| compound | method | remark | E [GPa] |
|---|---|---|---|
| glassy Ta-As-Se-Te (26 at.% As, 18 at.% Se and 14 at.% Te, balance Ta) | ML-r2SCAN+rVV10 | a learned potential made the glass | 65 |
| glassy SiZrLaON (14.6 at.% Si, 12.8 at.% Zr, 8.2 at.% La, 58.5 at.% O and 5.8 at.% N) | ML-r2SCAN+rVV10 | a learned potential made the glass | 96 |
| amorphous N74Si15La11 oxide | ML-r2SCAN+rVV10 | a learned potential made the glass | 41.4 |
| glassy zirconium hafnium bismuth oxide (Zr0.6Hf0.22Bi0.18O1.91) | ML-r2SCAN+rVV10 | a learned potential made the glass | 119 |